Surrogate-model predictions for materials that may not exist (not first-principles results)

We ran ML-HSE on fluorine at the oxygen position (F_O) in cubic strontium oxide (SrO) [#225] (remark: further charges may be stable) and found that its E(0/+) - E_VBM is 4.84 eV.

We ran ML-HSE on interstitial H in ZrMo2O8 [C2/m] (remark: further charges may be stable) and found that its E(0/+) - E_VBM is 3.49 eV.

When Pt vacancy in CsK3CePtSe5 [P312] is calculated with ML-DD-RSH-CAM (remark: further charges may be stable), the E(0/+) - E_VBM is 0.92 eV.

When lithium at the zinc position (Li_Zn) in cubic ordered Cd₀.₈₇₅Zn₀.₁₂₅Te [#216] is calculated with ML-r²SCAN+rVV10 with HSE06 band edges (remark: further charges may be stable), the E(0/+) - E_VBM is 0.01 eV.

We ran ML-HSE on an oxygen vacancy (Vac_O) in trigonal V₂Bi₄Te₃O₁₄ [#144] (remark: further charges may be stable) and found that its E(0/+) - E_VBM is 1.69 eV.

When nitrogen at the oxygen position (N_O) in rhombohedral octalithium plumbate (Li₈PbO₆) [#148] is calculated with ML-HSE (remark: further charges may be stable), the E(0/+) - E_VBM is 1.33 eV.

When barium at the rubidium position (Ba_Rb) in orthorhombic Rb₂AgNbS₄ [#70] is calculated with ML-r²SCAN+rVV10 with HSE06 band edges (remark: further charges may be stable), the E(0/+) - E_VBM is 2.40 eV.

We ran ML-r²SCAN with HSE06 band edges on molybdenum at the niobium position (Mo_Nb) in monoclinic niobium pentoxide (Nb₂O₅) [#15] (remark: further charges may be stable) and found that its E(0/+) - E_VBM is 3.15 eV.

We ran ML-DD-RSH-CAM on the hydrogen interstitial (Hᵢ) in rhombohedral indium fluoride (InF₃) [#167] (remark: further charges may be stable) and found that its E(0/+) - E_VBM is 8.34 eV.

When zirconium at the lanthanum position (Zr_La) in tetragonal lanthanum niobate (LaNbO₄) [#88] is calculated with ML-r²SCAN with HSE06 band edges (remark: further charges may be stable), the E(0/+) - E_VBM is 4.62 eV.

When Cl on O's site in Mg2ZnO3 [P-3m1] is calculated with ML-HSE (remark: further charges may be stable), the E(0/+) - E_VBM is 5.01 eV.

When fluorine at the oxygen position (F_O) in monoclinic RaO₂ [#15] is calculated with ML-r²SCAN with HSE06 band edges (remark: further charges may be stable), the E(0/+) - E_VBM is 1.11 eV.

When nickel at the zinc position (Ni_Zn) in tetragonal Zn₂SnSe₄ [#82] is calculated with ML-HSE (remark: further charges may be stable), the E(0/+) - E_VBM is 0.05 eV.

We ran ML-r²SCAN+rVV10 with HSE06 band edges on a selenium vacancy (V_Se) in triclinic Cs₂GeSe₃ [#2] (remark: further charges may be stable) and found that its E(0/+) - E_VBM is 0.69 eV.

We ran ML-HSE on a lead vacancy (V_Pb) in tetragonal SrHfNiPbO₆ [#76] (remark: further charges may be stable) and found that its E(0/+) - E_VBM is 1.14 eV.

When vanadium at the germanium position in monoclinic barium germanate (BaGeO₃) [#15] is calculated with ML-r²SCAN with HSE06 band edges (remark: further charges may be stable), the E(0/+) - E_VBM is 3.42 eV.

We ran ML-HSE on nitrogen at the oxygen position (N_O) in tetragonal germanium monoxide (GeO) [#129] (remark: further charges may be stable) and found that its E(0/+) - E_VBM is 0.01 eV.

We ran ML-r²SCAN with HSE06 band edges on cobalt at the aluminum position (Co_Al) in orthorhombic Al₄SnO₇ [#31] (remark: further charges may be stable) and found that its E(0/+) - E_VBM is 0.56 eV.

When O on N's site in Zn4As6ON12 [I-43m] is calculated with ML-r²SCAN with HSE06 band edges (remark: further charges may be stable), the E(0/+) - E_VBM is 2.76 eV.

When a nitrogen vacancy (V_N) in orthorhombic HN [#36] is calculated with ML-r²SCAN+rVV10 with HSE06 band edges (remark: further charges may be stable), the E(0/+) - E_VBM is 2.95 eV.

We ran ML-r²SCAN+rVV10 with HSE06 band edges on a phosphorus vacancy (V_P) in triclinic C₇H₁₀Mo₃FNO₁₂P₃ [#2] (remark: further charges may be stable) and found that its E(0/+) - E_VBM is 1.36 eV.

When gadolinium at the zinc position (Gd_Zn) in spinel zinc rhodium oxide is calculated with ML-DD-RSH-CAM (remark: further charges may be stable; 4f levels left out), the E(0/+) - E_VBM is 3.38 eV.

We ran ML-HSE on bromine at the fluorine position (Br_F) in rhombohedral zinc hexafluorostannate (ZnSnF₆) [#148] (remark: further charges may be stable) and found that its E(0/+) - E_VBM is 1.71 eV.

When Pm on Ca's site in Ca2Pt3O8 [R-3m] is calculated with ML-r²SCAN with HSE06 band edges (remark: further charges may be stable; 4f levels left out), the E(0/+) - E_VBM is 1.97 eV.